# Neural-network predictions for possibly hypothetical materials

Q: What does ML-DFT (r2SCAN) give for the (001) surface of LaIrSn5 (space group P4/mmm)?
A: The E_surf is 0.6 J/m^2.

Task: estimate the ML model of a learned potential result for Y21Si15.8O63.2 glass.
Answer: dens. 4.1 g/cm3

Task: estimate the ML-DFT (r2SCAN) result for Li2In2Te3S (space group C2).
Answer: εs 9

Q: What does ML-HSE06 + SOC give for the interface of Ga0.5625In0.4375P with Ge0.96875Si0.03125, strained to GaAs (110) (remark: this method failed a lab check)?
A: The valence band offset of In0.4375Ga0.5625P with respect to Si0.03125Ge0.96875 is -1.0 eV.